Surrogate-model predictions

Within ML-r2SCAN+rVV10, B13C2(0001) with an Ag(111) overlayer is found to have a W_sep of 2.24 J m⁻².